Estimated by a model fitted to DFT

| crystal | case | functional | stabilization energy of the pair in Te_O(+4) + Y_Hf(-1) → Te_O–Y_Hf(+3) [eV] |
|---|---|---|---|
| monoclinic HfO2 | Te_O-Y_Hf pair | estimated HSE06 | 1.37 |